Estimates for ideal, clean interfaces

Rh(110) on a trigonal SiO$_{2}$(10$\bar{1}$1) substrate was studied in ML-estimated r²SCAN+rVV10 (remark: this method failed a lab check: work of separation), where its work of separation equals 2.27 J/m².

Li(100) on a TaGe$_{2}$(10$\bar{1}$0) substrate was studied in ML-estimated r²SCAN+rVV10, where its work of separation equals 2.16 J/m².

Ga(010)/Pd$_{2}$Si(0001) (Fe2P structure) was studied in ML-estimated r²SCAN+rVV10 (remark: this method has passed no lab check, and failed one on pairs that react), where its work of separation equals 2.48 J/m².

TiO$_{2}$(110) (P4$_{2}$/mnm) on a LiO(10$\bar{1}$2) substrate was studied in ML-estimated r²SCAN+rVV10, where its work of separation equals 0.73 J/m².

Within ML-estimated r²SCAN+rVV10, MoP$_{2}$(111) on a RuAl(100) substrate is found to have a work of separation of 5.04 J/m².

Fe(110) on a W$_{2}$B(211) substrate was studied in ML-estimated r²SCAN+rVV10, where its work of separation equals 5.57 J/m².

Within ML-estimated r²SCAN+rVV10, CuGaS$_{2}$(101) on a CaZrO$_{3}$(001) substrate is found to have a work of separation of 0.91 J/m².

Within ML-estimated r²SCAN+rVV10, Fm-3m ThSe(100) on P42/mnm RuO2(110) is found to have a work of separation of 4.22 J/m².

Within ML-estimated r²SCAN+rVV10, FeAs$_{2}$(001) on an InN(10$\bar{1}$0) substrate is found to have a work of separation of 1.89 J/m².

Within ML-estimated r²SCAN+rVV10, ZnGeO$_{3}$(0001) on a CsS(010) substrate is found to have a work of separation of 0.78 J/m².

Within ML-estimated r²SCAN+rVV10, ZrW$_{2}$(100) on a HgI$_{2}$(001) substrate (remark: this method failed a lab check: work of separation) is found to have a work of separation of 2.26 J/m².

Within ML-estimated r²SCAN+rVV10, NbIr(101) on a NbGe$_{2}$(0001) substrate is found to have a work of separation of 4.39 J/m².

NbIr$_{3}$(111) on a MnIr(112) substrate was studied in ML-estimated r²SCAN+rVV10, where its work of separation equals 4.52 J/m².

Within ML-estimated r²SCAN+rVV10, P213 PdGa(100) on P42/mnm MoO2(001) is found to have a work of separation of 1.74 J/m².

Sm$_{2}$O$_{2}$S(0001) on a DyCl$_{3}$(021) substrate was studied in ML-estimated r²SCAN+rVV10, where its work of separation equals 0.73 J/m².

Be(0001) on a V$_{2}$GaC(10$\bar{1}$0) substrate was studied in ML-estimated r²SCAN+rVV10, where its work of separation equals 2.14 J/m².

PtCoO$_{2}$(01$\bar{1}$2) on a LaLuO$_{3}$(001) substrate was studied in ML-estimated r²SCAN+rVV10 (remark: this method failed a lab check: work of separation), where its work of separation equals 1.87 J/m².

Within ML-estimated r²SCAN+rVV10, PtSi(011) on a SrZnO$_{2}$(100) substrate (remark: this method failed a lab check: work of separation) is found to have a work of separation of 1.99 J/m².

HfN(100) on a Ge(100) substrate was studied in ML-estimated r²SCAN+rVV10 (remark: this method failed a lab check: work of separation), where its work of separation equals 1.89 J/m².

Within ML-estimated r²SCAN+rVV10, B$_{13}$C$_{2}$(0001) on a Sn(101) substrate is found to have a work of separation of 1.88 J/m².

Pm-3m YbHg(111) on R-3c InF3(0001) was studied in ML-estimated r²SCAN+rVV10 (remark: this method failed a lab check: work of separation), where its work of separation equals 2.85 J/m².

Pm-3m TmIn3(100) on Pnma Co2Si(100) was studied in ML-estimated r²SCAN+rVV10, where its work of separation equals 3.45 J/m².

ThP(100) on a Cu$_{2}$O(110) substrate was studied in ML-estimated r²SCAN+rVV10 (remark: this method failed a lab check: work of separation), where its work of separation equals 2.13 J/m².

HfS$_{2}$(0001) on a tetragonal ZrO$_{2}$(101) substrate was studied in ML-estimated r²SCAN+rVV10, where its work of separation equals 0.43 J/m².

Within ML-estimated r²SCAN+rVV10, MoP(10$\bar{1}$0) on a RbCaF$_{3}$(110) substrate (remark: this method failed a lab check: work of separation) is found to have a work of separation of 0.52 J/m².

Within ML-estimated r²SCAN+rVV10, Ga(100) on a NiSb(10$\bar{1}$0) substrate is found to have a work of separation of 1.34 J/m².

Within ML-estimated r²SCAN+rVV10, Imm2 Cu2SnTe3(101) on P-3m1 NiTe2(0001) is found to have a work of separation of 0.54 J/m².

P63/mmc RhTe(10-10) on R-3m PtTe(0001) was studied in ML-estimated r²SCAN+rVV10, where its work of separation equals 0.44 J/m².

Within ML-estimated r²SCAN+rVV10, R3m ZrCl2(0001) on Fm-3m NaBr(100) is found to have a work of separation of 0.17 J/m².

Within ML-estimated r²SCAN+rVV10, CdSnAs$_{2}$(101) on a c-BN(110) substrate is found to have a work of separation of 0.33 J/m².

Within ML-estimated r²SCAN+rVV10, VB$_{2}$(10$\bar{1}$1) on a ZrPtGe(001) substrate is found to have a work of separation of 3.02 J/m².

Within ML-estimated r²SCAN+rVV10, Pnma Ru2Si(010) on P-4m2 InGaAs2(100) [zincblende (110)] (remark: this method failed a lab check: work of separation) is found to have a work of separation of 2.29 J/m².